Estimates for ideal, clean interfaces

Compound  Method  Remark  Work of separation [J/m²]
tetragonal AlGaAs2(112) [zincblende (110)] deposited on tetragonal AgInS2(110)  ML-predicted r²SCAN+rVV10  -  1.5
CsCl-type TbZn(100) deposited on cubic PbSe(100)  ML-predicted r²SCAN+rVV10  this method failed a lab check: work of separation  2.1
cubic Mo3Si(100) deposited on rock-salt LaBi(100)  ML-predicted r²SCAN+rVV10  -  2.3
orthorhombic GeS(100) deposited on rhombohedral KPrO2(0001)  ML-predicted r²SCAN+rVV10  -  0.3
rhombohedral Ni3Se2(10-11) deposited on cubic NbO(100)  ML-predicted r²SCAN+rVV10  -  2.8
fcc Au(100) deposited on tetragonal Ir3Si(001)  ML-predicted r²SCAN+rVV10  -  3.3
hexagonal Zn(0001) deposited on trigonal CaCd2Sb2(10-11)  ML-predicted r²SCAN+rVV10  this method failed a lab check: work of separation  0.8
CsCl-type SmRh(110) deposited on bcc Nb(110)  ML-predicted r²SCAN+rVV10  -  3.4
D03 Fe3Al(100) deposited on tetragonal GeO2(100)  ML-predicted r²SCAN+rVV10  this method failed a lab check: work of separation  3.1
P-AuBr(001) deposited on TiO2(100) (P4_2/mnm)  ML-predicted r²SCAN+rVV10  -  0.2
P6322 Ni3N(10-11) on Fm-3m SrSe(100)  ML-predicted r²SCAN+rVV10  this method failed a lab check: work of separation  1.4
α-Ga(111) deposited on α-Pa(110)  ML-predicted r²SCAN+rVV10  -  2.7